Machine-learning estimates, not calculations

According to estimated r2SCAN, Fe_i with charge +1 in WSe2 [P63/mmc] (bulk 2H) has an energy barrier for diffusion (excluding formation) of 0.88 eV.
At the ML-predicted HSE06 level, a complex of Si substituting for N and Sn occupying one Si site at nearest-neighbour separation in β-Si3N4 [P63/m] (remark: shallow levels aren't counted) shows a +3/+2 ionization level above the VBM of 1.05 eV.
At the estimated HSE06 level, Ta at a site normally held by Sn adjacent to Nb substituting for Sn in cassiterite (SnO2) shows a binding energy (attraction positive) for Nb_Sn(+1) + Ta_Sn(+1) → Nb_Sn–Ta_Sn(+2) of -0.22 eV.
According to estimated HSE06, the Ge_Hf-Cu_i complex in Hf0.5Zr0.5O2 in hafnia's polar orthorhombic form, with Hf and Zr in alternate (001) planes has a binding energy (positive if they attract) (Fermi level at the host's own trapped hole's level) of 0.31 eV.
At the ML-estimated HSE06 level, the Si_In substitutional defect in the first coordination shell of a vacancy left by a missing O atom in crystalline InGaZnO4, with Ga and Zn ordered in rows shows a complex binding energy for total charge +3 of 0.07 eV.
At the surrogate HSE06 level, La in place of one Ti atom beside a Hf_Ti substitution in tetragonal SrTiO3 shows a binding energy evaluated at mid-gap of -0.16 eV.
At the ML-estimated HSE06 level, a Li atom occupying a Si site next to a S_O substitution in α-quartz SiO2 [P3221] shows a charge-neutral pair binding energy of 4.91 eV.
According to ML-estimated r2SCAN, Ga_int with charge 0 in Si2N2O [Cmc21] (orthorhombic) has a diffusion barrier of 0.56 eV.
At the estimated HSE06 level, the Y_B substitutional defect immediately neighbouring an interstitial Ni atom in BN [F-43m] (remark: shallow levels aren't counted) shows a position of the +2/+1 level above the VBM of 1.07 eV.
According to ML-predicted r2SCAN, the -1 state of interstitial Nb atoms in SiC (4H) has a rate-limiting migration barrier of 2.3 eV.
According to surrogate HSE06, a single Cl interstitial immediately neighbouring Sb substituting for C in diamond (C) (remark: shallow levels aren't counted) has a thermodynamic charge transition level (+2/+1) from the valence band of 1.74 eV.
At the ML-predicted HSE06 level, the Re_Hf substitutional defect adjacent to an empty Hf lattice site in m-HfO2 shows a binding energy of the neutral pair of 4.48 eV.